Calculated results with some random noise added

compound; symmetry; system; functional; remark; result
GaInO₄Zn; No. 10; aluminum–oxygen defect pair (Al(Zn)–Oᵢ), atomically ordered alloy; approximate HSE; -; transition level (1-/1+) above Ev 1.87 eV
beta-Ga₂O₃; -; beryllium–hafnium defect pair (Be(Ga)–Hf(Ga)); approximate HSE; -; donor level (0/1+) above Ev 0.85 eV
O₄SiZr; No. 141; aluminum–hydrogen defect pair (Al(Si)–Hᵢ); approximate HSE; -; transition level (2-/0) above Ev 4.77 eV
ferroelectric orthorhombic HfO₂; -; lanthanum–nitrogen defect pair (La(Hf)–N(O)); approximate HSE; -; double donor level (1+/2+) above Ev 1.63 eV
ordered Hf₀.₅Zr₀.₅O₂; No. 7; fluorine–tantalum defect pair (F(O)–Ta(Hf)), atomically ordered alloy; approximate HSE; "F_O–Ta_Hf(-6) may not be converged; some electrons of F_O–Ta_Hf(-6) may be the host's own"; transition level (6-/2-) above Ev 5.65 eV
4H-SiC; P63mc; Mg on Si's site next to P on C's site; approximate HSE; -; acceptor level (1-/0) above Ev 1.58 eV
diamond cubic Si; No. 227; sulfur–nickel defect pair (S(Si)–Niᵢ); approximate HSE; -; donor level (0/1+) above Ev 0.57 eV
zinc-blende InP; -; beryllium–cadmium defect pair (Be(In)–Cd(In)); approximate HSE; the host may rearrange around Be_In–Cd_In(0); transition level (2-/0) above Ev 0.34 eV
zinc-blende AsB; -; arsenic–boron divacancy (V(As)–V(B)); approximate HSE; v_As–v_B can rearrange into a lower defect; donor level (0/1+) above Ev 0.36 eV
CuAu-type In₀.₅Ga₀.₅As; -; beryllium–vacancy defect pair (Be(Ga)–V(Ga)), atomically ordered alloy; approximate HSE; "Be_Ga–v_Ga(0) can rearrange into a lower defect; the host may rearrange around Be_Ga–v_Ga(0); Be_Ga–v_Ga(-1) can rearrange into a lower defect; Be_Ga–v_Ga can rearrange into a lower defect"; acceptor level (1-/0) above Ev 0.16 eV
alpha-Al₂O₃; No. 167; silicon–titanium defect pair (Si(Al)–Ti(Al)); approximate HSE; -; transition level (4-/3-) above Ev 8.23 eV